These calculated values have been blurred a little, so none is exact

{"compound": "hexagonal GaN", "system": "In_Ga–As_N", "method": "approximate HSE", "E_bind (neutral pair from neutral constituents, positive if bound) [eV]": -0.31}
{"compound": "4H-SiC", "system": "Hᵢ–Ga_Si", "method": "approximate HSE", "E_bind (neutral pair from neutral constituents, positive if bound) [eV]": 3.51}
{"compound": "α-Al₂O₃", "space_group": "#167", "system": "Ga_Al–Ca_Al", "method": "approximate HSE", "E_bind ((Ca_Al-Ga_Al)⁰ formed from Ca_Al⁰ + Ga_Al⁰, positive if bound) [eV]": -0.31}
{"compound": "monoclinic HfO₂", "system": "S_O–In_Hf", "method": "approximate HSE", "remark": "In_Hf–S_O(+7) may not be converged; In_Hf–S_O(+5) can rearrange into a lower defect; In_Hf–S_O(+5) may not be converged; a level of In_Hf–S_O may be missing", "trap level E_t − E_v (+7/+5) [eV]": 0.51}
{"compound": "orthorhombic Si₂N₂O", "system": "Agᵢ migration, q=+1", "method": "approximate r²SCAN", "migration energy barrier along the [0 0 1] direction [eV]": 0.28}
{"compound": "monoclinic ZrO₂", "space_group": "#14", "system": "Sr_Zr–Si_Zr", "method": "approximate HSE", "remark": "the host may rearrange around Si_Zr–Sr_Zr(0)", "trap level E_t − E_v (0/-2) [eV]": 0.81}
{"compound": "InGaZnO₄", "space_group": "#10", "system": "V_O–Al_Zn, ordered alloy", "method": "approximate HSE", "E_bind ((Al_Zn-V_O)⁺¹ formed from Al_Zn⁺¹ + V_O⁰, positive if bound) [eV]": -0.34}
{"compound": "alpha-quartz SiO2", "space_group": "P3221", "system": "Hf on Si's site next to N on O's site", "method": "approximate HSE", "trap level E_t − E_v (+2/+1) [eV]": 0.91}
{"compound": "rutile GeO₂", "system": "Zrᵢ migration, q=+4", "method": "approximate r²SCAN", "remark": "In r2SCAN a form with the displaced host atom further from the guest, or the host further rearranged, lies up to 0.6 eV below the lowest compact form", "migration barrier for 3D percolation [eV]": 1.95}
{"compound": "beta-Ga₂O₃", "system": "Oᵢ–Zr_Ga", "method": "approximate HSE", "trap level E_t − E_v (+1/-1) [eV]": 2.25}
{"compound": "zinc-blende ZnS", "system": "Taᵢ migration, q=+4, unpaired electrons: 1", "method": "approximate r²SCAN", "remark": "In r2SCAN a form with the displaced host atom further from the guest, or the host further rearranged, lies up to 0.2 eV below the lowest compact form", "migration barrier for 3D percolation [eV]": 0.82}
{"compound": "diamond cubic Si", "system": "Feᵢ–B_Si", "method": "approximate HSE", "E_bind ((B_Si-Feᵢ)⁰ formed from B_Si⁻¹ + Feᵢ⁺¹, positive if bound) [eV]": 0.92}